Estimated by a model fitted to DFT

surrogate r2SCAN+rVV10 gives Fe2B(101) [I4/mcm] grown on TaS3(10-1) [P21/m] a work per unit area to separate the interface into two free surfaces of 1.45 J m⁻².

surrogate r2SCAN+rVV10 gives LaSn3(110) [Pm-3m] grown on NbIr(110) [P4/mmm] a work per unit area to separate the interface into two free surfaces of 2.82 J m⁻².

surrogate r2SCAN+rVV10 predicts that ZrC(100) [Fm-3m] grown on BiO2(11-1) [C2/c] (remark: this method failed a lab check: work of separation) has a work per unit area to separate the interface into two free surfaces of 3.15 J m⁻².

surrogate r2SCAN+rVV10 predicts that PrOBr(001) [P4/nmm] grown on MgSb2O6(001) [P42/mnm] has a work per unit area to separate the interface into two free surfaces of 0.59 J m⁻².

surrogate r2SCAN+rVV10 predicts that P213 CoSi(100) on F-43m NbRuSb(100) (remark: this method failed a lab check: work of separation) has a work per unit area to separate the interface into two free surfaces of 2.85 J m⁻².

surrogate r2SCAN+rVV10 predicts that NbGe2(10-10) [P6222] grown on CuGaTe2(110) [I-42d] (remark: this method failed a lab check: work of separation) has a work per unit area to separate the interface into two free surfaces of 1.31 J m⁻².

surrogate r2SCAN+rVV10 predicts that Ge(100) [Fd-3m] grown on BeTe(100) [F-43m] has a work per unit area to separate the interface into two free surfaces of 1.04 J m⁻².

surrogate r2SCAN+rVV10 predicts that V2C(110) [Pbcn] grown on C(100) [Fd-3m] (remark: this method failed a lab check: work of separation) has a work per unit area to separate the interface into two free surfaces of 5.13 J m⁻².

surrogate r2SCAN+rVV10 gives Ta4N5(001) [I4/m] grown on HgCdO2(11-1) [C2/m] (remark: this method failed a lab check: work of separation) a work per unit area to separate the interface into two free surfaces of 3.36 J m⁻².

surrogate r2SCAN+rVV10 predicts that Pmmn Cu3Al(100) on Pm-3m PrB6(111) has a work per unit area to separate the interface into two free surfaces of 1.98 J m⁻².

surrogate r2SCAN+rVV10 gives Al(111) [Fm-3m] grown on CuGaSe2(103) [I-42d] (remark: this method failed a lab check: work of separation) a work per unit area to separate the interface into two free surfaces of 1.15 J m⁻².

surrogate r2SCAN+rVV10 predicts that KN3(112) [I4/mcm] grown on B6O(10-11) [R-3m] has a work per unit area to separate the interface into two free surfaces of 1.61 J m⁻².

surrogate r2SCAN+rVV10 predicts that Al(111) on TiO2(101) (anatase structure) (remark: this method failed a lab check: a work of adhesion's change between two substrates) has a reversible work per unit area to separate the interface into two free surfaces of 1.01 J m⁻².

surrogate r2SCAN+rVV10 gives Nb3Te4(10-10) [P63/m] grown on Mo2B(001) [I4/mcm] a work per unit area to separate the interface into two free surfaces of 2.26 J m⁻².

surrogate r2SCAN+rVV10 predicts that HoAs(100) [Fm-3m] grown on ZrRh3(111) [Pm-3m] has a work per unit area to separate the interface into two free surfaces of 2.63 J m⁻².

surrogate r2SCAN+rVV10 predicts that TiN(100) [Fm-3m] grown on ScAlN2(110) [Pmc21] [wurtzite (10-10)] (remark: this method failed a lab check: work of separation) has a work per unit area to separate the interface into two free surfaces of 1.51 J m⁻².

surrogate r2SCAN+rVV10 gives FeB(110) [Pnma] grown on TaNi2(112) [I4/mmm] a work per unit area to separate the interface into two free surfaces of 4.44 J m⁻².

surrogate r2SCAN+rVV10 gives Pm-3m NiAl(111) on I4/m Nb5Se4(110) a work per unit area to separate the interface into two free surfaces of 1.9 J m⁻².

surrogate r2SCAN+rVV10 gives Y6WO12(11-20) [R-3] grown on RbHoO2(10-14) [R-3m] a work per unit area to separate the interface into two free surfaces of 1.11 J m⁻².

surrogate r2SCAN+rVV10 predicts that P63/mmc Os(0001) on P6/mmm CoSn(0001) has a work per unit area to separate the interface into two free surfaces of 5.51 J m⁻².

surrogate r2SCAN+rVV10 gives Rb2PtCl6(110) [Fm-3m] grown on SrTiO3(100) [Pm-3m] a work per unit area to separate the interface into two free surfaces of 0.29 J m⁻².

surrogate r2SCAN+rVV10 predicts that Pnma SrNbO3(010) on P63/mmc Os(0001) has a work per unit area to separate the interface into two free surfaces of 2.91 J m⁻².

surrogate r2SCAN+rVV10 predicts that PdTe2(0001) [P-3m1] grown on InBi(102) [P4/nmm] has a work per unit area to separate the interface into two free surfaces of 0.54 J m⁻².

surrogate r2SCAN+rVV10 predicts that Im-3m Nb(110) on R-3m KYS2(10-14) (remark: this method failed a lab check: work of separation) has a work per unit area to separate the interface into two free surfaces of 1.21 J m⁻².